1. amorphous Ti<sub>0.39</sub>Zr<sub>0.33</sub>Y<sub>0.28</sub>O<sub>1.86</sub>: ML-r2SCAN+rVV10 (remark: a learned potential made the glass) density 4.88 g/cm³
2. amorphous hafnium barium oxynitride (Ba/(Hf+Ba) = 0.17, N/(N+O) = 0.41): ML-r2SCAN+rVV10 (remark: a learned potential made the glass) density 8.88 g/cm³
3. amorphous La40Zr28Al17Hf15 oxide: ML-r2SCAN+rVV10 (remark: a learned potential made the glass) density 6.10 g/cm³
4. amorphous Sb<sub>0.32</sub>Ge<sub>0.26</sub>S<sub>0.26</sub>Te<sub>0.16</sub>: ML-r2SCAN+rVV10 (remark: a learned potential made the glass) density 4.96 g/cm³